Output of a DFT surrogate for known or invented materials (not simulated directly).

crystal & space group & theory & interband contribution to ε2 at 5 eV \\
\hline
Rh8Si5As & I-4 & ML-r2SCAN & 10 \\
InAg₂Ca & No. 194 & ML-r2SCAN & 4.2 \\
Zn₅Pt₆Sr & No. 65 & ML-r2SCAN & 6.0 \\
GaZnCr₂Sc₄ & No. 166 & ML-r2SCAN & 7.3 \\
Bi₂Ag₂Ga₂In & No. 13 & ML-r2SCAN & 3.4 \\
Al₄La₃Ge₄ & No. 217 & ML-r2SCAN & 9 \\
SnPd₄Tm₃ & No. 123 & ML-r2SCAN & 10 \\
Sr2In2Sn3 & C2/m & ML-r2SCAN & 4.4 \\
La2AuY3Al4 & P-4m2 & ML-r2SCAN & 6.6 \\
In₁₇Na₃ & No. 227 & ML-r2SCAN & 1.6 \\
Sc5SbAs2 & I4/mcm & ML-r2SCAN & 10 \\
Ir₃Ni₄Ga₄Zn₃Ca₂ & No. 160 & ML-r2SCAN & 6.2 \\
Zr₃Si₂C₂ & No. 139 & ML-r2SCAN & 10 \\
Ge₃Au₃Ga₈ & No. 71 & ML-r2SCAN & 4.6 \\
Zn₃Ca₂Sr & No. 123 & ML-r2SCAN & 3.6 \\
NCu₂Ge₄ & No. 12 & ML-r2SCAN & 9 \\
CeVZr & No. 74 & ML-r2SCAN & 8.0 \\
In₇Zn₂Ba₃ & No. 160 & ML-r2SCAN & 3.8 \\
Zn₄PdZr & No. 155 & ML-r2SCAN & 10 \\
Pt₄Ga₃Ti₂ & No. 12 & ML-r2SCAN & 10 \\
Sc5Rh6Al & Immm & ML-r2SCAN & 15 \\
La5Cu2Zr5 & C2/m & ML-r2SCAN & 5.7 \\
Mg2Rh5SnB2 & P4/mbm & ML-r2SCAN & 8.1 \\
Ni₂ScMg₂ & No. 65 & ML-r2SCAN & 4.4 \\